Properties predicted by machine learning for materials that may not exist

Crystal  Space group  Case  Method  Isotopically pure lattice thermal conductivity [W/(m K)]
PbZrO3  P4mm, #99  at 300 K  ML-r2SCAN  3.8